- NiZr/a-HfSiO4 gate stack, with 2 interfacial O atoms per nm²: ML-r2SCAN meta-GGA (remark: a learned potential made the glass) ideal work of separation with unrelaxed surfaces 2.37 J/m2
- Cs2KAu3Bi2 (R-3m, no. 166), temperature: 300: ML-r2SCAN+rVV10 κ_L (avg., isotopically pure, 300 K, r2SCAN-BTE) 0.324 W/m·K